Machine-learning estimates, not calculations

Compound & Space group & Case & Theory & Remark & Result \\
\hline
m-hafnium(IV) oxide & - & Be–K complex (Be$_{\mathrm{Hf}}$–K$_{\mathrm{Hf}}$) & ML-HSE06 & shallow levels aren't counted & transition level ε(5-/4-) measured from the VBM 2.83 eV \\
3C-carborundum & F$\bar{4}$3m & Ba–Ni complex (Ba$_{\mathrm{C}}$–Ni$_{\mathrm{i}}$) & ML-HSE06 & shallow levels aren't counted & transition level ε(0/+) measured from the VBM 1.07 eV \\
gallium mononitride & - & Hf–O complex (Hf$_{\mathrm{Ga}}$–O$_{\mathrm{N}}$) & ML-predicted HSE06 & shallow levels aren't counted & transition level ε(0/2+) measured from the VBM 3.06 eV \\